Surrogate-model predictions

Crystal	Space group	Case	Theory	Result
hafnon, HfSiO4	-	+3 state of interstitial W atoms	ML-estimated HSE06	rate-limiting migration barrier 1.06 eV
Si	Fd-3m	Ti in interstitial configuration [+2], diamond-cubic	ML-r2SCAN	hopping barrier for long-range diffusion 1.61 eV